Estimated by a model fitted to DFT

Task: estimate the ML-estimated r2SCAN+rVV10 result for a film of cubic ScPd3(111) on cubic PtAl(110).
Answer: W_sep 3.3 J m⁻²

Q: What does ML-estimated r2SCAN+rVV10 give for a film of tetragonal CsAuCl3(001) on orthorhombic GeAsSe(001)?
A: The W_sep is 0.17 J m⁻².